Estimates, from a fitted model

Table. ML-estimated lattice constant a [angstroms].
cerium gallium cobalt oxide (Ce3GaCoO7) [P63] = 7.64
neodymium manganese iron silicide (NdMn1.65Fe0.35Si2) [I4/mmm] = 4.049
TiNiP2 [P63/mmc] = 3.510
dysprosium scandium bromide (DySc3Br12) [P3112] = 8.30
tantalum rhenium silicide (Ta4.89Re0.11Si3) [I4/mcm] = 7.36
cadmium magnesium telluride (Cd0.92Mg0.08Te) [F-43m] = 6.98
Y-Mg-Tl compound YMg2Tl [Fm-3m] = 7.04
tantalum chromium selenide (Ta3CrSe6) [P6322] = 6.005
Cd7S6Br2O18 [R-3] = 9.31
Sb2Te2.6S0.4 [R-3m] = 4.161
yttrium aluminum silicide (YAl0.28Si1.72) [I41/amd] = 5.485
samarium rhodium phosphide (SmRh4P12) [Im-3] = 8.68
sodium cobalt chloride (Na6CoCl8) [Fm-3m] = 9.53
Rb2MgC4N4 [R-3c] = 12.27
magnesium gold oxide (MgAu2O4) [I41/a] = 5.960
Si3Pd [I-42m] = 7.49
RbCd(ClO2)3 [R3] = 7.84
Sr2Dy3Sb3O14 [R-3m] = 7.48
HBrO3 [R3m] = 6.087
Ti-Rh-Sn compound TiRhSn [P63mc] = 5.303
Sr-In-Cu compound SrInCu2 [Fm-3m] = 5.795
PtCd2In2 [I4/mmm] = 6.300
Mn0.92Cd2.08TeO6 [R-3] = 7.86
KAlN2 [Fm-3m] = 6.96
PbC8O6 [P31m] = 10.27
Al3SiAgS7 [P63] = 7.40
NdGeB2Pt2 [I4/mmm] = 4.057
Sr3Co2I2O5 [I4/mmm] = 4.014
Li3B5Na2O10 [P41212] = 8.97
rubidium mercury antimonide (RbHgSb) [P63/mmc] = 4.808
AlTi6GeC4 [P63/mmc] = 3.055
KC8I3N6 [Pm-3m] = 8.60